Estimates for ideal, clean interfaces

NiAl(110) on ZrO2-ended cubic perovskite-structured BaZrO3(001) / surrogate r2SCAN+rVV10 (remark: this method failed a lab check: a work of adhesion's change between two substrates) / work of separation 1.3 J/m²
tetragonal FePt(001) grown on cubic LiAlSi(100) / surrogate r2SCAN+rVV10 (remark: this method failed a lab check: work of separation) / work of separation 4 J/m²
orthorhombic ZrSi2(001) grown on tetragonal CaMoO4(001) / surrogate r2SCAN+rVV10 (remark: this method failed a lab check: work of separation) / work of separation 0.9 J/m²
hexagonal Be(0001) grown on hexagonal Cr2AlC(0001) / surrogate r2SCAN+rVV10 / work of separation 4.9 J/m²
Cr(110) on fluorite-structured PbF2(111) / surrogate r2SCAN+rVV10 (remark: this method failed a lab check: a work of adhesion's change between two substrates) / work of separation 1.3 J/m²
Y(0001) on ZrO2(−111) (baddeleyite type) / surrogate r2SCAN+rVV10 (remark: this method failed a lab check: a work of adhesion's change between two substrates) / work of separation 2 J/m²
Ir(001) on ζ-Fe2N-structured V2C(111) / surrogate r2SCAN+rVV10 (remark: this method has passed no lab check, and failed one on pairs that react) / work of separation 5.2 J/m²
P-3m1 Ag2F(10-10) on Cmcm ZrGe2(010) / surrogate r2SCAN+rVV10 / work of separation 2.3 J/m²
tetragonal ZrSiS(001) grown on cubic SrF2(111) / surrogate r2SCAN+rVV10 (remark: this method failed a lab check: work of separation) / work of separation 0.4 J/m²
Pt3Sn(111) on anti-CdI2-structured Ta2C(01−11) / surrogate r2SCAN+rVV10 (remark: this method has passed no lab check, and failed one on pairs that react) / work of separation 3.7 J/m²
tetragonal RuO2(100) grown on orthorhombic Ag2GeO3(011) / surrogate r2SCAN+rVV10 (remark: this method failed a lab check: work of separation) / work of separation 1.6 J/m²
orthorhombic ScGe(001) grown on cubic Mg2GeO4(111) / surrogate r2SCAN+rVV10 (remark: this method failed a lab check: work of separation) / work of separation 2.2 J/m²
I4/mmm Gd2BiO2(101) on P63/mmc Co(10-10) / surrogate r2SCAN+rVV10 / work of separation 2.1 J/m²
hexagonal V2AlC(0001) grown on hexagonal Nb5N6(0001) / surrogate r2SCAN+rVV10 / work of separation 2.2 J/m²
Pm-3n Nb3Sn(110) on Fm-3m NdSb(100) / surrogate r2SCAN+rVV10 / work of separation 2.2 J/m²
cubic NbN(100) grown on orthorhombic ZrSi2(010) / surrogate r2SCAN+rVV10 / work of separation 2.5 J/m²
tetragonal MnIr(101) grown on hexagonal Ti2AlN(0001) / surrogate r2SCAN+rVV10 / work of separation 4.9 J/m²
TiN(001) on Pd-ended delafossite-structured PdCoO2(0001) / surrogate r2SCAN+rVV10 (remark: this method has passed no lab check, and failed one on pairs that react) / work of separation 3.1 J/m²
Pm-3m TiRe(100) on P6/mmm YB2(11-20) / surrogate r2SCAN+rVV10 / work of separation 4.6 J/m²
tetragonal OsAl2(001) grown on trigonal MgO2H2(0001) / surrogate r2SCAN+rVV10 / work of separation 0.3 J/m²
Pm-3m TbHg(100) on P3121 Te(10-10) / surrogate r2SCAN+rVV10 (remark: this method failed a lab check: work of separation) / work of separation 3 J/m²
orthorhombic YGe(111) grown on cubic Al(100) / surrogate r2SCAN+rVV10 / work of separation 1.8 J/m²
cubic ScAs(100) grown on hexagonal LaZn5(10-10) / surrogate r2SCAN+rVV10 / work of separation 1.5 J/m²
tetragonal CuAl2(110) grown on orthorhombic FeAl3Si2(110) / surrogate r2SCAN+rVV10 / work of separation 2.5 J/m²